formula & symmetry & case & method & unrelaxed formation energy [eV] \\
\hline
In8Sb7P & F-43m & neutral In vacancy, In-rich & ML-r²SCAN+rVV10 & 3.16 \\